Machine-learning estimates, not calculations

When a nearest-neighbor pair of an O atom at an interstitial site and interstitial F in Hf0.5Zr0.5O2 in hafnia's polar orthorhombic form, with Hf and Zr in alternate (001) planes is calculated with surrogate HSE06 (remark: shallow levels aren't counted), the transition level above valence band (-1/-3) is 2.28 eV.
When Fe_i in charge state 0 in zinc-blende ZnSe is calculated with ML-estimated r2SCAN, the rate-limiting migration barrier is 0.48 eV.
We ran estimated HSE06 on Nb atom at an interstitial site carrying total charge -1 in C (space group Fd-3m) (diamond-cubic) and found that its long-range migration barrier is 4.1 eV.
When an extra, interstitial zinc atom beside boron replacing a zinc atom in wurtzite ZnO (space group P63mc) is calculated with estimated HSE06 (remark: shallow levels aren't counted), the +3/+1 thermodynamic level (from VBM) is 2.01 eV.
When the W_Zr substitutional defect as a nearest neighbour of Cl occupying one O site in monoclinic ZrO2 is calculated with estimated HSE06, the binding energy of the -1 complex is 0.91 eV.
We ran ML-estimated HSE06 on La at a site normally held by Ga and B occupying one Ga site on neighbouring sites in β-Ga2O3 (remark: shallow levels aren't counted) and found that its CBM-referenced depth of ε(+2/+1) is 3.84 eV.
We ran surrogate HSE06 on the Re_Si-K_i pair in α-quartz SiO2 and found that its binding energy (positive if they attract) (between neutral defects) is 2.99 eV.
We ran estimated HSE06 on a F atom occupying a N site next to interstitial Co in cubic BN (remark: shallow levels aren't counted) and found that its E_C − ε(+1/0) is 1.67 eV.
When H atom at an interstitial site in charge state -1 in ZnTe (space group F-43m) (zinc-blende) is calculated with ML-predicted HSE06, the migration energy is 0.84 eV.
When the V_S defect directly beside the Zn-on-Mo substitution in bulk 2H-MoS2 is calculated with ML-predicted HSE06, the E_B (neutral) is 1.44 eV.
We ran surrogate HSE06 on a Ni interstitial beside Ag at a Hf site in baddeleyite-type HfO2 and found that its energy released by the reaction Ag_Hf(-3) + Ni_i(+1) → Ag_Hf–Ni_i(-2) is 1.72 eV.
We ran estimated HSE06 on a complex of In on the Al site and a Sn atom occupying an Al site in wurtzite AlN (space group P63mc) (remark: shallow levels aren't counted) and found that its +1/-1 level relative to the VBM is 4.44 eV.
We ran surrogate r2SCAN on Ba migration by the vacancy mechanism in SiC (space group P63mc) (4H, on Si's site, paired with a vacancy of Si, charge +2) and found that its kinetic barrier to long-range diffusion is 4.98 eV.
When the Ti_Si substitutional defect as a nearest neighbour of a single B atom replacing Si in sinoite (Si2N2O) is calculated with surrogate HSE06, the energy released by the reaction B_Si(-1) + Ti_Si(0) → B_Si–Ti_Si(-1) is 0.32 eV.
We ran ML-estimated HSE06 on C at an O site paired with a Cl_i interstitial in bixbyite Y2O3 and found that its pair binding energy (C_O(+4) + Cl_i(-1) → C_O–Cl_i(+3)) is 2.78 eV.
When the Al_N-V_N pair in rock-salt ZrN is calculated with ML-predicted r2SCAN, the migration barrier is 4.46 eV.
We ran ML-estimated HSE06 on a vacancy of Mg next to interstitial C in MgO (space group Fm-3m) (remark: shallow levels aren't counted) and found that its +2/0 ionization level above the VBM is 2.18 eV.
When a nearest-neighbor pair of a copper atom at an interstitial site and substitutional barium on the aluminum sublattice in theta-Al2O3 is calculated with ML-predicted HSE06, the defect-pair binding energy for Ba_Al(-1) + Cu_i(+2) → Ba_Al–Cu_i(+1) is 1.47 eV.
When Ga substituting for P paired with P on the In sublattice at nearest-neighbour distance in zinc-blende InP (space group F-43m) is calculated with ML-predicted HSE06, the complex binding energy, Ga_P(-1) + P_In(+2) → Ga_P–P_In(+1) is 1.73 eV.
We ran estimated HSE06 on the first-neighbour pair formed by one Cr atom in an interstitial position and K occupying one Ti site in anatase TiO2 (space group I41/amd) (remark: shallow levels aren't counted) and found that its location of ε(0/-1) above the valence band edge is 2.48 eV.
When the first-neighbour pair formed by La on the W sublattice and Ga at a site normally held by S in bulk 2H-WS2 is calculated with ML-predicted HSE06, the binding energy, neutral complex from neutral partners is 1.09 eV.
When arsenic at a gallium site paired with lanthanum substituting for gallium in zinc-blende GaAs (space group F-43m) is calculated with surrogate HSE06, the stabilization energy of the pair in As_Ga(+1) + La_Ga(0) → As_Ga–La_Ga(+1) is 0.17 eV.
We ran estimated HSE06 on substitutional Re on the Ga sublattice beside O at a N site in hexagonal GaN (remark: shallow levels aren't counted) and found that its ε(+1/0) − E_V is 2.32 eV.
We ran ML-predicted HSE06 on a single Ba atom replacing Si next to an interstitial C atom in β-Si3N4 (space group P63/m) (remark: shallow levels aren't counted) and found that its depth of the -2/-4 level below the CBM is 0.82 eV.